formula	space group	method	remark	result
GaN with an amorphous Ta₀.₇Lu₀.₃O₂.₂ overlayer	-	ML-r2SCAN with hybrid band edges	a learned potential made the glass; this method failed a lab check	ΔE_c (Ta₀.₇Lu₀.₃O₂.₂ relative to GaN) 1.5 eV
amorphous Sr36Sc35Si18Ti11 oxide	-	ML-r2SCAN	a learned potential made the glass	form. energy -3.4 eV per atom
non-crystalline Ag₀.₄₅Sb₀.₃₆As₀.₁₉	-	ML-r2SCAN+rVV10	a learned potential made the glass	density ρ 7.6 g/cm^3
Mg₃SbP	P6₃cm, #185	ML-r2SCAN+rVV10	-	effective mass of electrons 0.3 m_0
ZnYKO₃	Cmcm, #63	ML-r2SCAN	-	effective mass of electrons 0.4 m_0
NdOI	P4/nmm	ML-r2SCAN	-	effective mass of electrons 1.3 m_0
Pm-3m NiAl(110) on I4/mmm SnF4(001)	-	ML-r2SCAN+rVV10 with HSE06 band edges	this method failed a lab check	E_c − E_F at the interface 0.0 eV
In0.5625Ga0.4375As/In0.125Al0.75Ga0.125As0.4375Sb0.5625 on In0.75Al0.25As(001)	-	ML-HSE06 with spin–orbit coupling	this method failed a lab check	ΔE_v (In₀.₅₆₂₅Ga₀.₄₃₇₅As relative to In₀.₁₂₅Al₀.₇₅Ga₀.₁₂₅As₀.₄₃₇₅Sb₀.₅₆₂₅) 0.0 eV